Machine-learning estimates, not calculations

| Formula | Functional | Remark | Result |
|---|---|---|---|
| V3B2(110) on top of NbIr3(100) | ML-predicted r2SCAN+rVV10 | - | interface separation energy 6 J m⁻² |
| VTc(100) on top of Cu2GeTe3(101) | ML-predicted r2SCAN+rVV10 | - | interface separation energy 3.2 J m⁻² |
| hexagonal C(0001) on top of InP(111)B | ML-predicted r2SCAN+rVV10 | this method failed a lab check: work of separation | interface separation energy 0.3 J m⁻² |
| Pna21 CdP2(010) on I23 Bi12GeO20(100) | ML-predicted r2SCAN+rVV10 | - | interface separation energy 0.8 J m⁻² |
| InTe(100) on top of IrGe4(10-11) | ML-predicted r2SCAN+rVV10 | - | interface separation energy 0.9 J m⁻² |
| WSi2(001) on top of Ir2P(100) | ML-predicted r2SCAN+rVV10 | - | interface separation energy 5.6 J m⁻² |
| PdGa(110) on top of Hf3Si2(100) | ML-predicted r2SCAN+rVV10 | - | interface separation energy 3.8 J m⁻² |
| BeF2(10-11) on top of Se(10-10) | ML-predicted r2SCAN+rVV10 | - | interface separation energy 0.3 J m⁻² |
| ScAl3(110) on top of SrSnO3(001) | ML-predicted r2SCAN+rVV10 | this method failed a lab check: work of separation | interface separation energy 2.9 J m⁻² |
| PdGe(101) on top of VH2(111) | ML-predicted r2SCAN+rVV10 | - | interface separation energy 1.7 J m⁻² |
| Ir2P(110) on top of Bi(0001) | ML-predicted r2SCAN+rVV10 | - | interface separation energy 1.4 J m⁻² |
| Sm2O2Se(01-11) on top of GeSe(100) | ML-predicted r2SCAN+rVV10 | - | interface separation energy 0.3 J m⁻² |
| Re(0001) on top of CuInSe2(110) | ML-predicted r2SCAN+rVV10 | this method failed a lab check: work of separation | interface separation energy 2 J m⁻² |
| CaMg2As2(0001) on top of Pd3P2S8(0001) | ML-predicted r2SCAN+rVV10 | - | interface separation energy 0.2 J m⁻² |
| Sr(001)/SrO-terminated SrTiO3(001) | ML-predicted r2SCAN+rVV10 | this method failed a lab check: a work of adhesion's change between two substrates | work of interfacial separation per unit area 0.5 J m⁻² |
| Fd-3m YNi2(110) on Fd-3m MgCu2(100) | ML-predicted r2SCAN+rVV10 | - | interface separation energy 2.9 J m⁻² |
| WSi2(110) on top of cubic ZnS(100) | ML-predicted r2SCAN+rVV10 | this method failed a lab check: work of separation | interface separation energy 1.3 J m⁻² |
| Ca(111)/B-terminated NbB2(0001) | ML-predicted r2SCAN+rVV10 | this method has passed no lab check, and failed one on pairs that react | work of interfacial separation per unit area 3.2 J m⁻² |
| Ccce AuSn4(010) on Pmn21 Te2SO7(010) | ML-predicted r2SCAN+rVV10 | this method failed a lab check: work of separation | interface separation energy 0.2 J m⁻² |
| P6/mmm ThIr5(0001) on P63/mmc Ti(10-11) | ML-predicted r2SCAN+rVV10 | - | interface separation energy 7 J m⁻² |
| NbGa3(101) on top of RuO2(101) | ML-predicted r2SCAN+rVV10 | - | interface separation energy 2.8 J m⁻² |
| CuGaSe2(101) on top of Tm2O2S(0001) | ML-predicted r2SCAN+rVV10 | - | interface separation energy 0.4 J m⁻² |
| TiRu(111) on top of BaGeO3(001) | ML-predicted r2SCAN+rVV10 | this method failed a lab check: work of separation | interface separation energy 1.3 J m⁻² |
| LiGa(110) on top of LiI(100) | ML-predicted r2SCAN+rVV10 | this method failed a lab check: work of separation | interface separation energy 0.4 J m⁻² |